Sc3RuC4 deposited on GaAs(110) was studied in ML-r²SCAN with HSE06 band edges (remark: this method failed a lab check), where its ΦBn equals 0.4 eV.
Mo on GaN(10-10) was studied in ML-r²SCAN with HSE06 band edges (remark: this method failed a lab check), where its ΦBn equals 0.9 eV.
Within ML-r²SCAN with HSE06 band edges, NbNi3 deposited on Si(111), with interfacial Mg (remark: this method failed a lab check) is found to have a ΦBn of 0.5 eV.
ScNi deposited on ZnTe(001) was studied in ML-r²SCAN with HSE06 band edges (remark: this method failed a lab check), where its ΦBn equals 0.9 eV.